Machine-learning estimates for possibly hypothetical materials

ML-PBE0 gives post-perovskite CaPtO3 an ε∞ of 5.57.

ML-HSE predicts that orthorhombic CsSbClF3 (space group Pbca) has a predicted energy gap of 5.57 eV.

ML-r2SCAN+rVV10 with HSE06 band edges predicts that cubic Y3Al5O12 (110) with a tetragonal NiF2 (110) overlayer has a VBM of NiF2 relative to Y3Al5O12 of -0.62 eV.

ML-r2SCAN+rVV10 predicts that a-In0.73Al0.19Sn0.08O1.54 (remark: a learned potential made the glass) has a formation energy of -2.04 eV per atom.

ML-r²SCAN gives manganese dissolved at low concentration in hexagonal titanium (space group P6/mmm) a ΔH_sol (elemental solute reference) of 0.16 eV.

ML-HSE gives monoclinic scandium orthotantalate (space group C2/m) an ε∞ of 3.80.

ML-r2SCAN+rVV10 predicts that amorphous Al36Zr35Hf29 oxide (remark: a learned potential made the glass) has a formation energy of -3.54 eV per atom.

ML-HSE predicts that trigonal CsBiMgI6 (space group P312) has a predicted energy gap of 3.52 eV.

ML-r2SCAN+rVV10, without spin-orbit coupling, over all directions gives Li2PbZn3O6 (space group P-1) a conduction-band effective mass of 0.35 mₑ.

ML-r²SCAN gives orthorhombic Ca2CdTeS2 (space group Cmcm) an optical dielectric constant calculated with r2SCAN of 5.30.

ML-r²SCAN gives trigonal CuAg9O3F11 (space group P-3m1) a bare plasma frequency ωpl of 0.92 eV.

ML-r2SCAN with HSE06's shift gives a-Ti0.56La0.44O1.78 (remark: a learned potential made the glass; this method failed a lab check) a predicted band gap energy by the Tauc method of 4.45 eV.

ML-HSE gives a Cu atom occupying a Ca lattice site in orthorhombic CaB4S7 (space group Pmn21) (remark: further charges may be stable) a trap level Et − Ev (0/−1) of 0.90 eV.

ML-r²SCAN predicts that triclinic Ag8ZnP2 (space group P-1) has a predicted energy gap of 0.00 eV.

ML-HSE predicts that NaBaGa9O15 (space group R3c) has a predicted energy gap of 4.35 eV.

ML-r²SCAN predicts that orthorhombic Sr3SiC2O4 (space group Pnma) (for T = 300 K) has a κL (isotopically pure) of 2.20 W/m-K.